# Properties predicted by machine learning for known or invented materials (not first-principles results)

ML-r²SCAN+rVV10 gives C6H8N2OS (P2_1/c, monoclinic) a hole mass of 6.5 m_e.
ML-HSE06+SOC gives In0.8125Ga0.1875P/AlAs0.5625Sb0.4375 on In0.5Ga0.5As(001) (remark: this method failed a lab check) an electron barrier from the first layer into the second of 0.52 eV.
ML-r²SCAN with HSE06's shift predicts that a-Se0.52S0.3Si0.18 (remark: a learned potential made the glass; this method failed a lab check) has an estimated Tauc gap of 1.89 eV.
ML-r²SCAN+U predicts that AgPd3O8 (C2/m, monoclinic) (remark: without LO-TO splitting) has a highest zone-center phonon frequency of 664 cm⁻¹.
ML-r2SCAN predicts that BaGa4Ge2O11 (C2/c, monoclinic) (calculated at 300 K) has an isotopically pure lattice thermal conductivity of 2.13 W/(m K).
ML-r2SCAN predicts that Pt9CuIn2 (P3212) has a formation energy of -0.29 eV per atom.
ML-r2SCAN predicts that a dilute Bi impurity in Zr (P6_3/mmc, hexagonal) has a heat of solution from its element of -0.94 eV.
ML-r2SCAN gives MgInGaAu8 (P-1, triclinic) an estimated band gap of 0.00 eV.